Rough figures, taken from calculations and perturbed at random

polar orthorhombic HfO2, Zr at a site normally held by Hf adjacent to one O atom in an interstitial position by approximate HSE06 -> ε(0/-2) referenced to the valence band edge 2.23 eV
zinc-blende InP, Si on In's site next to interstitial H by approximate HSE06 -> binding energy (positive if they attract) (between neutral defects) 1.2 eV
beta-Si3N4 (P63/m), first-neighbour pair formed by a single O atom replacing N and a single O atom replacing N by approximate HSE06 (remark: some electrons of O_N–O_N(-3) may be the host's own; the host may rearrange around O_N(-1)) -> complex binding energy, O_N(-1) + O_N(-1) + e⁻ → O_N–O_N(-3) 0.72 eV
germanium, N-on-Ge substitution paired with a single Si atom replacing Ge at nearest-neighbour distance by approximate HSE06 -> charge-conserving binding energy for N_Ge(+1) + Si_Ge(0) → N_Ge–Si_Ge(+1) 0.44 eV
wurtzite GaN, interstitially diffusing Ca carrying total charge +2 by approximate r2SCAN -> migration energy (within the (0 0 1) plane) 1.37 eV
Al, B_int, fcc by approximate r2SCAN -> migration energy (in all three dimensions) 1.27 eV
bixbyite In2O3, 1NN complex of C at a site normally held by O with a single Ge atom replacing In by approximate HSE06 -> reaction energy gain for C_O(+2) + Ge_In(+1) → C_O–Ge_In(+3) 1.08 eV
beta-Ga2O3 (C2/m), complex of Li occupying one Ga site and Li at an interstitial site at nearest-neighbour separation by approximate HSE06 -> binding energy associated with Li_Ga(0) + Li_i(+1) → Li_Ga–Li_i(+1) 0.63 eV
fluorite CaF2, O_F-O_F complex by approximate HSE06 -> E(0/-2) − E_VBM 4.87 eV
litharge-type SnO, empty O lattice site and an empty O lattice site side by side by approximate HSE06 -> +2/0 ionization level above the VBM 0.03 eV
zinc-blende GaAs, Mg on Ga's site next to Se on As's site by approximate HSE06 -> E_B (neutral) 2.19 eV
diamond cubic Si (Fd-3m), S substituting for Si next to one In atom in place of a host Si atom by approximate HSE06 -> charge-conserving binding energy for In_Si(-1) + S_Si(+1) → In_Si–S_Si(0) 1.48 eV
zinc-blende SiGe (F-43m), nearest-neighbor pair of Sn at a Ge site and substitutional P on the Si sublattice, an ordered alloy by approximate HSE06 (remark: P_Si–Sn_Ge(+1) can rearrange into a lower defect; P_Si(+1) can rearrange into a lower defect; Sn_Ge(0) can rearrange into a lower defect) -> pair binding energy for a Fermi level at mid-gap 0.1 eV
α-quartz SiO2, nearest-neighbour pair of the C_O substitutional defect and the C_O substitutional defect by approximate HSE06 (remark: the host may rearrange around C_O–C_O(+2)) -> pair binding energy at total charge +2 4.64 eV
HfSiO4 (I41/amd), H_i-H_i complex by approximate HSE06 -> binding energy of the complex formed via H_i(+1) + H_i(+1) → H_i–H_i(+2) 0.09 eV
monoclinic ZrO2 (P21/c), Cl on O's site next to Hf on Zr's site by approximate HSE06 -> charge-neutral pair binding energy -0.11 eV